1. P-6m2 MoP(10-11) on P63mc CdSe(0001)A: ML-r2SCAN+rVV10 with HSE06 band edges (remark: this method failed a lab check) ΦBn 0.05 eV
2. YRh2(100) (Fd-3m)/AlN(10-10) (P63mc) contact, lattice match 2: ML-r2SCAN+rVV10 with HSE06 band edges (remark: this method failed a lab check) ΦBn 2.99 eV